{"compound": "La2PdPt", "space_group": "No. 11", "method": "ML-r2SCAN", "formation energy [eV per atom]": -1.07}
{"compound": "ScPd5", "space_group": "P6/mmm", "method": "ML-r2SCAN", "plasma frequency [eV]": 4.78}
{"compound": "Al3Ga5S3Te12Tl6", "space_group": "No. 9", "method": "ML-r²SCAN+rVV10", "remark": "without LO-TO splitting", "highest zone-center phonon [cm⁻¹]": 419}
{"compound": "Cs5F18MnPdSr3", "space_group": "No. 1", "method": "ML-r²SCAN+U and HSE06", "electronic permittivity": 2.22}
{"compound": "Ru impurity in Al at T = 900 K", "method": "ML-r2SCAN", "free energy of segregation to grain boundaries [eV]": -0.47}
{"compound": "C2NOScZr3", "space_group": "No. 63", "system": "(011) facet", "method": "ML-r2SCAN", "work function [eV]": 3.00}
{"compound": "lacunar spinel GeS8V4", "method": "ML-r2SCAN", "mean linear thermal expansion at 300 K [ppm/K]": 11.1}
{"compound": "Na8SnS3N2", "space_group": "I-4m2", "method": "ML-r2SCAN", "bulk modulus [GPa]": 36.1}
{"compound": "Al3GeTi2", "space_group": "No. 20", "system": "migration of the Al interstitial, path: the easiest", "method": "ML-r²SCAN on a learned potential's paths", "migration barrier [eV]": 0.30}
{"compound": "η-carbide-type Cu3OTi3", "system": "Vac_Ti⁰ center, Ti-rich", "method": "ML-r2SCAN", "formation energy [eV]": 2.13}
{"compound": "CaMnGaO4", "space_group": "Pmc21", "method": "ML-HSE06", "estimated band gap [eV]": 2.49}
{"compound": "amorphous B0.865N0.135:H (26 at.% H, ρ = 2.158 g/cm³)", "method": "ML-r²SCAN+rVV10", "remark": "a learned potential made the glass", "Young's modulus [GPa]": 254}
{"compound": "HfMnRe", "space_group": "No. 74", "system": "(103) facet", "method": "ML-r2SCAN", "work function [eV]": 4.05}
{"compound": "InAlAs2(110) with an YPt3 overlayer", "method": "ML-r2SCAN", "interface energy [J/m²]": 0.23}
{"compound": "interface of SrGeO3 with PbSnO3 (substrate: PbZr0.75Ti0.25O3(001))", "method": "an ML model of a dielectric-dependent hybrid+SOC", "remark": "this method failed a lab check", "hole barrier from the first layer into the second [eV]": -0.25}
{"compound": "H-terminated diamond(100) with a Ta2Si overlayer", "method": "ML-r2SCAN", "interface energy [J/m²]": 2.82}